Neural-network predictions for possibly hypothetical materials.

ML-r2SCAN+rVV10 gives monolayer BiOI on Y(10-10) a unrelaxed work of separation of 1.3 J/m².